Estimated by a model fitted to DFT

estimated r²SCAN+rVV10 run on loellingite iron diarsenide (010) on a cubic silicon(110) substrate finished: work of interfacial separation = 2.4 J/m^2